{"compound": "monolayer BiOBr in contact with Cu(110)", "method": "ML-r2SCAN+rVV10 with HSE06 band edges", "remark": "this method failed a lab check", "φBn [eV]": -0.58}